{"compound": "RuV4YCa3SrO18", "space_group": "Cm", "method": "ML-hybrid DFT (HSE06)", "estimated electronic band gap [eV]": 2.74}
{"compound": "Ga4ScLu3O12", "space_group": "Cmcm", "system": "temperature: 300", "method": "ML-DFT (r2SCAN)", "r2SCAN-BTE orientationally averaged lattice thermal conductivity at 300 K in the isotopically pure limit [W/(m·K)]": 6.6}
{"compound": "Nb6GaGe", "space_group": "Pm-3", "method": "ML-DFT (r2SCAN)", "free-carrier plasma frequency [eV]": 4.02}
{"compound": "Zr", "space_group": "P6_3/mmc", "system": "isolated Zn solute atom", "method": "ML-DFT (r2SCAN)", "E_sol relative to the pure solute element [eV]": -0.14}